Machine-learning estimates, not calculations

## I41/amd Sn(100) on Immm Nb3B4(001)
ML-estimated r2SCAN+rVV10 results
interfacial work of separation: 2.94 J/m²

## TbHg(110)/AgInS2(101) interface
ML-estimated r2SCAN+rVV10 results
remark: this method failed a lab check: work of separation
interfacial work of separation: 2.06 J/m²

## TaAs(001)/MoSe2(0001) interface
ML-estimated r2SCAN+rVV10 results
remark: this method failed a lab check: work of separation
interfacial work of separation: 1.71 J/m²

## Ni(001) on top of MoSi2(001)
ML-estimated r2SCAN+rVV10 results
remark: this method has passed no lab check, and failed one on pairs that react
interfacial work of separation: 4.94 J/m²

## Nb3Ge(100)/SiO2(001) [P4_12_12] interface
ML-estimated r2SCAN+rVV10 results
remark: this method failed a lab check: work of separation
interfacial work of separation: 3.47 J/m²

## YB2(10-11)/PbTe(100) interface
ML-estimated r2SCAN+rVV10 results
remark: this method failed a lab check: work of separation
interfacial work of separation: 1.43 J/m²

## NiAl(111)/Co2Si(101) interface
ML-estimated r2SCAN+rVV10 results
interfacial work of separation: 4.31 J/m²

## ZnSe(110)/LaSeF(10-10) interface
ML-estimated r2SCAN+rVV10 results
interfacial work of separation: 0.33 J/m²

## NiAs(10-10)/hexagonal NbN(10-12) interface
ML-estimated r2SCAN+rVV10 results
interfacial work of separation: 3.3 J/m²

## Cu(111)/Mg2Si(110) interface
ML-estimated r2SCAN+rVV10 results
remark: this method failed a lab check: work of separation
interfacial work of separation: 2.3 J/m²

## Sr3SnO(100)/SrTl(100) interface
ML-estimated r2SCAN+rVV10 results
interfacial work of separation: 1.23 J/m²

## V3B4(001)/Co2MnAl(100) interface
ML-estimated r2SCAN+rVV10 results
interfacial work of separation: 5.2 J/m²